Properties predicted by machine learning for known or invented materials

Calculations on Mn4SeO4(TeO3)Cl2 in Cm with ML-HSE06 yield an ε$_{∞}$ of 3.56.
Calculations on non-crystalline Sc$_{2}$O$_{3}$–SiO$_{2}$–Al$_{2}$O$_{3}$ (65.5 mol% Sc$_{2}$O$_{3}$, 31.9 mol% SiO$_{2}$, 2.5 mol% Al$_{2}$O$_{3}$) with ML-r²SCAN with HSE06's shift (remark: a learned potential made the glass; this method failed a lab check) yield a predicted Tauc gap energy E$_{T}$ of 5.64 eV.